Machine-learning estimates for known or invented materials (not first-principles results):

formula & symmetry & system & functional & remark & result \\
\hline
CeAgAl & No. 189 & - & ML-r2SCAN, from the Fermi surface & - & average plasma frequency ω$_p$ 2.12 eV \\
LaScTi$_4$Ge$_4$ & No. 176 & Ge_Ti + Ti_Ge antisite pair, charge: 0 & ML-r²SCAN & - & antisite pair formation energy (nearby sites) 3.31 eV \\
CoFeCl$_5$ & No. 2 & - & ML-r2SCAN+U & - & modulus of rigidity 6.9 GPa \\
YN & No. 225 & (110) facet, from the bulk band edges & ML-HSE & - & valence band maximum below the vacuum level 3.65 eV \\
two-layer NbTe$_2$I$_2$ & - & - & ML-r2SCAN+rVV10 & this method failed a lab check & work of separation 0.238 J m-2 \\
Cu2GeSe3 & Cc & interstitial Cl & an ML model of the study of a defect (r2SCAN, against HSE06's band edges) & further charges may be stable & ΔH$_f$ of the defect at E$_F$ = E$_{VBM}$ + E$_g$/2 in its most favorable growth limit 2.81 eV \\
Rh$_3$Ir & No. 194 & (0001) facet & ML-RPBE & - & sulfur adsorption energy calculated with the RPBE functional -1.97 eV \\
Sb(0001)/Ca-terminated CaSnO$_3$(010) & - & - & ML-r2SCAN+rVV10 with HSE06 band edges & - & barrier height Φ$_{Bn}$ 1.58 eV \\
amorphous Hf$_{16.4}$Ba$_{13.7}$Sr$_{11.8}$La$_{3.6}$O$_{36}$N$_{18.5}$ & - & - & ML-r2SCAN+rVV10 & a learned potential made the glass & ρ 6.45 g/cm3 \\
Ca$_2$ScBiS$_5$ & No. 36 & - & ML-r²SCAN & without LO-TO splitting & highest Γ-point phonon frequency 362 cm⁻¹ \\
FeAl$_2$O$_4$ & No. 1 & 300 K & ML-r2SCAN+U & - & phonon thermal conductivity of the isotopically pure crystal 12.2 W m-1 K-1 \\
SbN$_2$Se$_2$ & No. 12 & neutral vacant Se site (Va$_\text{Se}$), selenium chemical potential at its upper limit & ML-r2SCAN+rVV10 & - & energy of formation 0.40 eV \\